# Approximate values from a learned model for possibly hypothetical materials (not simulated directly)

We ran ML-r²SCAN on the (201) surface of Ti5MoZn4 (C2) and found that its surface energy is 2.03 J/m2.
When the (0001) surface plane of hexagonal CrCaC3 (P6/mmm, #191) is calculated with ML-r²SCAN, the surface energy is 1.39 J/m2.